Surrogate-model predictions

When BaO(100) on a PrScO3(101) substrate is calculated with ML-r2SCAN+rVV10, the work of interfacial separation is 1.9 J m⁻².

We ran ML-r2SCAN+rVV10 on FeCo(110) on a Ru2B3(10-11) substrate and found that its work of interfacial separation is 4.67 J m⁻².

We ran ML-r2SCAN+rVV10 on NdPt2(110) on a ThTe(110) substrate and found that its work of interfacial separation is 2.91 J m⁻².

We ran ML-r2SCAN+rVV10 on YPt3(111) on a CaSnF6(11-20) substrate (remark: this method failed a lab check: work of separation) and found that its work of interfacial separation is 1.32 J m⁻².

We ran ML-r2SCAN+rVV10 on In(101) on a Ga2AsP(001) [zincblende (100)] substrate (remark: this method failed a lab check: work of separation) and found that its work of interfacial separation is 1.13 J m⁻².

When InP(111)A on a GaAs(111)A substrate is calculated with ML-r2SCAN+rVV10, the work of interfacial separation is 1.83 J m⁻².

When F-43m InAs(100) on F-43m CdS(110) is calculated with ML-r2SCAN+rVV10, the work of interfacial separation is 0.73 J m⁻².

We ran ML-r2SCAN+rVV10 on WN(10-10) on a ScAuSn(100) substrate (remark: this method failed a lab check: work of separation) and found that its work of interfacial separation is 1.39 J m⁻².

When SrRuO3(010) on a PtIn2(111) substrate is calculated with ML-r2SCAN+rVV10, the work of interfacial separation is 1.75 J m⁻².

When KErS2(10-14) on a Cs2HgO2(110) substrate is calculated with ML-r2SCAN+rVV10, the work of interfacial separation is 0.53 J m⁻².

When TmTl(111) on a MoB2(10-14) substrate is calculated with ML-r2SCAN+rVV10, the work of interfacial separation is 2.57 J m⁻².

When Fm-3m ThGe(100) on P63/mmc YCuO2(11-22) is calculated with ML-r2SCAN+rVV10 (remark: this method failed a lab check: work of separation), the work of interfacial separation is 1.48 J m⁻².

When Ibam V6Si5(010) on P63/mmc AgCoO2(0001) is calculated with ML-r2SCAN+rVV10 (remark: this method failed a lab check: work of separation), the work of interfacial separation is 2.52 J m⁻².

When AgScSe2(0001) on an Ag2ZnSiS4(010) substrate is calculated with ML-r2SCAN+rVV10, the work of interfacial separation is 0.87 J m⁻².

We ran ML-r2SCAN+rVV10 on hexagonal GaN(10-10) on a Ba2ZrS4(001) substrate and found that its work of interfacial separation is 1.38 J m⁻².

We ran ML-r2SCAN+rVV10 on Au(111) on a Ti3Ge(110) substrate and found that its work of interfacial separation is 3.14 J m⁻².

When P42/mnm TaO2(110) on I4/m Ta4N5(001) is calculated with ML-r2SCAN+rVV10, the work of interfacial separation is 1.63 J m⁻².

We ran ML-r2SCAN+rVV10 on TiAl(001) on a HfTe2(0001) substrate and found that its work of interfacial separation is 1.81 J m⁻².

We ran ML-r2SCAN+rVV10 on ThNi2(10-10) on a LaH2(110) substrate and found that its work of interfacial separation is 2.86 J m⁻².

When Co2MnGa(100) on a RbGeI3(100) substrate is calculated with ML-r2SCAN+rVV10 (remark: this method failed a lab check: work of separation), the work of interfacial separation is 1.57 J m⁻².

We ran ML-r2SCAN+rVV10 on Ge4As2Te7(0001) on a Cs2Se3(110) substrate and found that its work of interfacial separation is 0.26 J m⁻².

When SnO2(110) on a SnSe2(0001) substrate is calculated with ML-r2SCAN+rVV10, the work of interfacial separation is 0.31 J m⁻².

We ran ML-r2SCAN+rVV10 on GaAs(110) on a SrMg2Sb2(0001) substrate and found that its work of interfacial separation is 0.69 J m⁻².

We ran ML-r2SCAN+rVV10 on ScAl3(111) on a Pm(0001) substrate and found that its work of interfacial separation is 2.34 J m⁻².